Q: What does ML-r2SCAN+rVV10 with HSE06 band edges give for a cubic gold(111)/hexagonal aluminum nitride (11-20) stack (remark: this method failed a lab check)?
A: The electron Schottky barrier is 3.14 eV.

Q: What does ML-r2SCAN+rVV10 with HSE06 band edges give for P-6m2 MoP(10-10) on F-43m GaN(100), fit 3 (remark: this method failed a lab check)?
A: The electron Schottky barrier is 0.70 eV.

Q: What does ML-r2SCAN+rVV10 with HSE06 band edges give for a cubic gold(111)/trigonal BaMg2Sb2(0001) stack (remark: this method failed a lab check)?
A: The electron Schottky barrier is 0.60 eV.

Q: What does ML-r2SCAN+rVV10 with HSE06 band edges give for a hexagonal ZrNi3(10-11)/cubic magnesium sulfide (100) stack (remark: this method failed a lab check)?
A: The electron Schottky barrier is 0.98 eV.

Q: What does ML-r2SCAN+rVV10 with HSE06 band edges give for a cubic copper(111)/cubic strontium oxide (100) stack (remark: this method failed a lab check)?
A: The electron Schottky barrier is 2.27 eV.

Task: estimate the ML-r2SCAN+rVV10 with HSE06 band edges result for Fm-3m NbC(100) on R-3m TlSbTe2(10-14) (remark: this method failed a lab check).
Answer: electron Schottky barrier -0.15 eV

Task: estimate the ML-r2SCAN+rVV10 with HSE06 band edges result for an orthorhombic tantalum monoboride (010)/cubic rubidium iodide (100) stack (remark: this method failed a lab check).
Answer: electron Schottky barrier 0.69 eV

Q: What does ML-r2SCAN+rVV10 with HSE06 band edges give for an orthorhombic Pd2B(110)/tetragonal zirconia(101) stack (remark: this method failed a lab check)?
A: The electron Schottky barrier is 1.79 eV.

Q: What does ML-r2SCAN+rVV10 with HSE06 band edges give for a tetragonal Ta2Ni(211)/cubic ceria(111) stack (remark: this method failed a lab check)?
A: The electron Schottky barrier is 0.72 eV.

Task: estimate the ML-r2SCAN+rVV10 with HSE06 band edges result for a cubic Ti3InN(110)/rhombohedral sodium yttrium sulfide (10-14) stack (remark: this method failed a lab check).
Answer: electron Schottky barrier 0.37 eV

Q: What does ML-r2SCAN+rVV10 with HSE06 band edges give for a cubic VRh3(110)/tetragonal barium peroxide (110) stack (remark: this method failed a lab check)?
A: The electron Schottky barrier is 1.10 eV.

Q: What does ML-r2SCAN+rVV10 with HSE06 band edges give for a cubic nickel disilicide (110)/trigonal silicon nitride (10-10) stack (remark: this method failed a lab check)?
A: The electron Schottky barrier is 4.06 eV.

Q: What does ML-r2SCAN+rVV10 with HSE06 band edges give for an orthorhombic tungsten diphosphide (111)/trigonal SrMg2As2(0001) stack (remark: this method failed a lab check)?
A: The electron Schottky barrier is 1.02 eV.

Task: estimate the ML-r2SCAN+rVV10 with HSE06 band edges result for Pnma SrRuO3(100) on R-3m B6As(10-11) (remark: this method failed a lab check).
Answer: electron Schottky barrier 2.04 eV

Task: estimate the ML-r2SCAN+rVV10 with HSE06 band edges result for a cubic trimolybdenum silicide (111)/tetragonal NbBO4(110) stack (remark: this method failed a lab check).
Answer: electron Schottky barrier 0.52 eV

Task: estimate the ML-r2SCAN+rVV10 with HSE06 band edges result for Pm-3n Nb3Sn(111) on Fm-3m NaCl(100) (remark: this method failed a lab check).
Answer: electron Schottky barrier 1.59 eV